Surrogate-model predictions

cubic SrHg (110) grown on cubic PbS (100) | ML-r²SCAN+rVV10 (remark: this method failed a lab check: work of separation) | interface separation energy: 1.1 J/m2
P21 Te2O5(10-1) on R-3m RbHoSe2(10-14) | ML-r²SCAN+rVV10 | interface separation energy: 0.9 J/m2